These calculated values have been blurred a little, so none is exact

α-quartz SiO2 (P3221), Ga on Si's site next to Ge on Si's site | approximate HSE06 | E_B (neutral) -0.11 eV
baddeleyite-type HfO2, nearest-neighbour pair of S at a site normally held by O and N substituting for O | approximate HSE06 (remark: a level of N_O–S_O may be missing) | binding energy (positive if they attract) (between neutral defects) 0.85 eV